# A fitted model's guesses for materials that may not exist (not first-principles results)

We ran ML-HSEsol on Cd₄CoMg₄Te₁₆Zn₇ [I4̄] and found that its estimated band-gap energy is 2.2 eV. We ran ML-r²SCAN+rVV10 on amorphous Ni49H51 at 1.526 g/cm³ (remark: a learned potential made the glass) and found that its energy of formation is 0.1 eV per atom.